Within ML-r2SCAN+rVV10, the (211) surface plane of orthorhombic ScAlN2 (Pmc21, orthorhombic) is found to have an ionization potential of 4.4 eV.
Within ML-DFT-r2SCAN, the (102) surface of K2BeH4 (Pnma) is found to have a surface energy of 0.3 J/m2.
Within ML-r2SCAN+rVV10, amorphous Ga45Zn28In14Si13 oxide (remark: a learned potential made the glass) is found to have a formation energy of -2.0 eV/atom.
P63/mmc Ti3Al(10-10) on Fm-3m LiI(100) was studied in ML-r2SCAN+rVV10 with HSE06 band edges (remark: this method failed a lab check), where its electron barrier equals 1.7 eV.
amorphous Ta56B22Ti22 oxide was studied in ML-DFT-r2SCAN (remark: a learned potential made the glass), where its static dielectric constant equals 17.
amorphous SiO2-CaO-SrO (molar ratio 44:44:12) was studied in an ML model of a learned potential, where its density equals 3.2 g/cm³.
Within ML-RPBE, the (100) surface plane of tetragonal PtGe4 (P4/nbm, tetragonal) is found to have an adsorption energy of H by RPBE of 0.2 eV.
Ce(111) on ZnTiO3(10−14) (ilmenite structure) was studied in ML-r2SCAN+rVV10 (remark: this method failed a lab check), where its work of separation equals 2.3 J/m².
Ir(111) on Si3N4(10−10) (β-silicon nitride structure) was studied in ML-r2SCAN+rVV10 with HSE06 band edges, where its electron barrier equals 4.0 eV.
cubic Cs2LiAl(BH4)6 (Fm-3, cubic) was studied in ML-DFT-r2SCAN, where its static dielectric constant equals 6.2.
Within ML-DFT-HSE06, the (001) surface plane of tetragonal BeMnSe2 (I-42d, tetragonal) (from the bulk band edges) is found to have an ionization potential of 7.3 eV.
trigonal Ba3NiOs2O9 (P-3m1, trigonal) was studied in ML-r2SCAN+U, where its hole mass equals 4 m_e.
A dilute solid solution of zinc in hexagonal C (P63/mmc, hexagonal) was studied in ML-r2SCAN+rVV10, where its heat of solution from its element equals 7.0 eV.
Within ML-DFT-r2SCAN, SrAg on amorphous ZrO2 (remark: a learned potential made the glass; this method failed a lab check) is found to have an effective work function of 3.5 eV.
Within ML-DFT-r2SCAN, a dilute Hf solute in Ge (Fm-3m) is found to have a heat of solution from its element of 0.6 eV.
Within ML-r2SCAN+rVV10, amorphous Ge37Se36Te27 (remark: a learned potential made the glass) is found to have a density of 4.8 g/cm³.
the cubic BaO (100)/tetragonal Cu2CdSiTe4 (001) interface was studied in ML-r2SCAN+rVV10 with HSE06 band edges, where its valence offset (film less substrate) equals -1.3 eV.
rhombohedral RhLaO3 (R-3c, rhombohedral) was studied in ML-DFT-r2SCAN, where its electronic permittivity equals 9.
Au2Pb/diamond (001) was studied in ML-r2SCAN with HSE06 band edges (remark: this method failed a lab check), where its electron barrier equals 4.3 eV.
Within ML-DFT-r2SCAN, tetragonal NiAg2Ta2O7 (I4/mmm, tetragonal) (remark: without LO-TO splitting) is found to have a highest zone-center phonon of 834 cm-1.
Within ML-DFT-r2SCAN, orthorhombic AlOF (Pmn21, orthorhombic) is found to have a hole mass of 2.2 m_e.
Within ML-r2SCAN with HSE06 band edges, Nb3In/SiGe (110) (remark: this method failed a lab check) is found to have an electron barrier of 0.5 eV.
Within ML-r2SCAN+rVV10, amorphous La2O3-Y2O3 (49 mol% Y2O3, balance La2O3) (remark: a learned potential made the glass) is found to have a formation energy of -3.7 eV/atom.
Within ML-DFT-r2SCAN, a neutral missing zirconium atom in orthorhombic Zr2Se (Pnnm, orthorhombic) (zirconium chemical potential at its upper limit) is found to have a formation energy of 1.5 eV.
monoclinic K3IrF7 (Cm, monoclinic) was studied in ML-DFT-HSE06, where its predicted band gap equals 2.2 eV.
Within ML-r2SCAN+U, a neutral missing hydrogen atom in monoclinic Ni(NO3)2·2H2O (P21/c, monoclinic) (hydrogen chemical potential at its upper limit) is found to have a formation energy of 2.8 eV.
the Sb (0001)–A-type sesquioxide-structured La2O3 (0001) interface was studied in ML-r2SCAN+rVV10 with HSE06 band edges, where its electron barrier equals 3.1 eV.
NiSeO3 (Pnma) was studied in ML-r2SCAN+U, where its predicted band gap equals 3.4 eV.
orthorhombic Cs2W2O7 (P21212, orthorhombic) was studied in ML-r2SCAN+U, where its formation energy equals -2.3 eV/atom.
The (110) surface plane of orthorhombic Sc2CoRu2Si (Cmcm, orthorhombic) was studied in ML-DFT-r2SCAN, where its surface energy equals 2.0 J/m2.
monoclinic BaF3 (C2/c, monoclinic) was studied in ML-r2SCAN+U+rVV10, where its shear modulus equals 23 GPa.
Within ML-HSE06 + spin-orbit coupling, the AlxGa1−xP (x = 0.5625)/AlxGa1−xAs (x = 0.875) interface, strained to GaAs (001) (remark: this method failed a lab check) is found to have a hole barrier from the first layer into the second of -0.1 eV.